ML estimates for known or invented materials:

- amorphous Ga64N36 oxynitride with 45% N: ML-r2SCAN+rVV10 (remark: a learned potential made the glass) density 4.5 g/cm³